Machine-learning estimates, not calculations

surrogate r2SCAN+rVV10 gives P63/mmc Mg(10-10) on R-3m Bi2Se3(0001) (remark: this method failed a lab check: work of separation) a work of separation of 1.1 J/m². surrogate r2SCAN+rVV10 gives KSmS<sub>2</sub> (10-14) (R-3m) on Ga<sub>2</sub>O<sub>3</sub> (100) (C2/m) a work of separation of 0.52 J/m². surrogate r2SCAN+rVV10 gives CuAu (001) (P4/mmm) on MoN (10-10) (P6<sub>3</sub>mc) a work of separation of 3.33 J/m². surrogate r2SCAN+rVV10 predicts that Rb<sub>2</sub>S (110) (Fm-3m) on BiI<sub>3</sub> (01-12) (R-3) has a work of separation of 0.69 J/m². surrogate r2SCAN+rVV10 gives TbZn (100) (Pm-3m) on HfC (100) (Fm-3m) a work of separation of 2.49 J/m². surrogate r2SCAN+rVV10 predicts that PbS (111) (Fm-3m) on CaCrO<sub>4</sub> (100) (I4<sub>1</sub>/amd) has a work of separation of 0.32 J/m². surrogate r2SCAN+rVV10 gives Fm-3m Pd(111) on C2/c ZnSiO3(010) (remark: this method failed a lab check: work of separation) a work of separation of 0.84 J/m². surrogate r2SCAN+rVV10 gives HfB<sub>2</sub> (0001) (P6/mmm) on PtSe<sub>2</sub> (0001) (P-3m1) a work of separation of 2.55 J/m². surrogate r2SCAN+rVV10 predicts that WC (10-11) (P-6m2) on Y<sub>2</sub>C (0001) (R-3m) has a work of separation of 2.82 J/m². surrogate r2SCAN+rVV10 predicts that Ag(111) on Sr-ended SrMoO3(001) (cubic perovskite structure) (remark: this method has passed no lab check, and failed one on pairs that react) has a work of separation of 1.06 J/m². surrogate r2SCAN+rVV10 predicts that I41md TaAs(001) on P63/m Nb3Se4(10-10) has a work of separation of 2.56 J/m². surrogate r2SCAN+rVV10 gives LiBr (100) (Fm-3m) on NaAlF<sub>4</sub> (010) (Cmcm) a work of separation of 0.26 J/m². surrogate r2SCAN+rVV10 predicts that Mo (110) on top of ZnF<sub>2</sub> (110) (remark: this method failed a lab check: a work of adhesion's change between two substrates) has a work of separation of 1.04 J/m². surrogate r2SCAN+rVV10 gives C (0001) (P6<sub>3</sub>/mmc) on CsF (110) (Fm-3m) (remark: this method failed a lab check: work of separation) a work of separation of 0.22 J/m². surrogate r2SCAN+rVV10 predicts that Pd (111) (Fm-3m) on SrSn (001) (Cmcm) has a work of separation of 2.56 J/m². surrogate r2SCAN+rVV10 gives Nd<sub>2</sub>O<sub>2</sub>S (0001) (P-3m1) on Ca<sub>3</sub>BiN (110) (Pm-3m) a work of separation of 0.64 J/m². surrogate r2SCAN+rVV10 gives MgTiO<sub>3</sub> (01-12) (R-3) on AlGa<sub>3</sub>N<sub>4</sub> (010) (Cm) [wurtzite (11-20)] a work of separation of 2.7 J/m². surrogate r2SCAN+rVV10 gives CoAl(110) on Si2N2O(010) (sinoite structure) (remark: this method failed its lab check) a work of separation of 2.14 J/m². surrogate r2SCAN+rVV10 predicts that BeSe (110) (F-43m) on ZnSiN<sub>2</sub> (010) (Pna2<sub>1</sub>) has a work of separation of 0.78 J/m². surrogate r2SCAN+rVV10 gives Ca (111) on top of CaZrO<sub>3</sub> (001) (remark: this method failed a lab check: a work of adhesion's change between two substrates) a work of separation of 1.14 J/m². surrogate r2SCAN+rVV10 gives Pm-3n W(100) on P-3m1 Nd2O3(01-11) (remark: this method failed a lab check: work of separation) a work of separation of 2.11 J/m². surrogate r2SCAN+rVV10 gives Pt(001) on Si2N2O(010) (sinoite structure) (remark: this method failed its lab check) a work of separation of 2.32 J/m². surrogate r2SCAN+rVV10 predicts that CdSnP<sub>2</sub> (110) (I-42d) on YPtSb (110) (F-43m) has a work of separation of 1.42 J/m². surrogate r2SCAN+rVV10 gives Ta<sub>2</sub>N (10-10) (P-31m) on PbS (110) (Fm-3m) (remark: this method failed a lab check: work of separation) a work of separation of 2.17 J/m². surrogate r2SCAN+rVV10 gives Fm-3m Cu(100) on I4/mmm Bi2O2Te(112) (remark: this method failed a lab check: work of separation) a work of separation of 1.26 J/m². surrogate r2SCAN+rVV10 gives Be (0001) on top of tungsten carbide-structured TaN (10−10) (remark: this method has passed no lab check, and failed one on pairs that react) a work of separation of 1.91 J/m². surrogate r2SCAN+rVV10 predicts that P4/mcc TaTe4(100) on Fm-3m SrTe(100) (remark: this method failed a lab check: work of separation) has a work of separation of 0.34 J/m². surrogate r2SCAN+rVV10 predicts that HfSiS (001) (P4/nmm) on TiC (100) (Fm-3m) has a work of separation of 0.43 J/m². surrogate r2SCAN+rVV10 gives Cd (0001) on top of ZnAl<sub>2</sub>O<sub>4</sub> (001) (remark: this method failed a lab check: a work of adhesion's change between two substrates) a work of separation of 0.51 J/m². surrogate r2SCAN+rVV10 predicts that Ho<sub>2</sub>O<sub>2</sub>Se (01-11) (P-3m1) on Bi<sub>2</sub>GeTe<sub>4</sub> (0001) (R-3m) has a work of separation of 0.29 J/m². surrogate r2SCAN+rVV10 gives Bi (0001) on top of Mo<sub>2</sub>B (101) (remark: this method has passed no lab check, and failed one on pairs that react) a work of separation of 1.89 J/m². surrogate r2SCAN+rVV10 predicts that Cr<sub>5</sub>B<sub>3</sub> (001) (I4/mcm) on V<sub>3</sub>Sb (100) (Pm-3n) has a work of separation of 5.24 J/m².